# Approximate values from a learned model for materials that may not exist (not simulated directly)

ML-r2SCAN meta-GGA gives Sc2PtGe2 (space group C2/m) a rigidity modulus of 56 GPa.
ML-r2SCAN meta-GGA predicts that HgLi2HfF8 (space group P2/m) has a formation energy per atom of -3.2 eV/atom.
ML-r2SCAN meta-GGA gives amorphous Ge58Hf19Te19Nb4 oxide (remark: a learned potential made the glass) a DC dielectric constant of 10.
ML-r2SCAN meta-GGA gives LiV3Ni3GeSb3Rh10 (space group P3m1) a predicted band gap of 0.0 eV.
ML-r2SCAN and r2SCAN+rVV10 predicts that rhombohedral Tl₃NbSe₄ (thallium niobium selenide) (space group R3̄, no. 148) has an ε_inf of 8.0.
ML-r2SCAN+rVV10 with HSE06 band edges gives P42/nmc Zn3P2(100) on Pna21 MgSiN2(010), fit 2 a valence band lineup (film measured from the substrate) of 2.3 eV.
ML-r2SCAN+rVV10 with HSE06 band edges predicts that a F atom occupying a S lattice site in triclinic Nb₂S₉ (niobium sulfide) (space group P1̄, no. 2) (at the allowed chemical potentials that minimize its formation energy) (remark: further charges may be stable) has a formation energy (EF = Eg/2) of 0.3 eV.
an ML model of a learned potential gives Ge₂₆Si₂₇Ga₁₄Te₂₆Se₇ glass a density of 4.6 g cm⁻³.